Machine-learning estimates, not calculations

ML-estimated r²SCAN+rVV10 run on film of tetragonal Ba2PbO4(112) on rhombohedral GeTe(11-20) finished: work of separation = 0.89 J/m²
ML-estimated r²SCAN+rVV10 run on film of cubic Sc3InN(100) on tetragonal V8N(100) finished: work of separation = 3.61 J/m²
ML-estimated r²SCAN+rVV10 run on film of face-centered cubic Al(111) on α-Co2Si(100) finished: work of separation = 4.45 J/m²
ML-estimated r²SCAN+rVV10 run on film of rhombohedral KSmS2(0001) on tetragonal Ga2Te5(100) finished: work of separation = 0.31 J/m²
ML-estimated r²SCAN+rVV10 run on film of cubic Rb2PtCl6(111) on trigonal CaMg2Bi2(0001) finished: work of separation = 0.61 J/m²
ML-estimated r²SCAN+rVV10 run on Im-3m Li(110) on P63/mmc Ti3AlC2(0001) finished: work of separation = 1.93 J/m²
ML-estimated r²SCAN+rVV10 run on P-6m2 MoP(10-11) on P-3m1 SrMg2N2(0001) (remark: this method failed a lab check: work of separation) finished: work of separation = 1.99 J/m²
ML-estimated r²SCAN+rVV10 run on film of hexagonal CuScO2(11-20) on cubic perovskite KMgH3(110) finished: work of separation = 1.15 J/m²